crystal	space group	functional	electron band mass [m_e]
As₄BeGe₂Zn	#82	ML-r²SCAN	0.26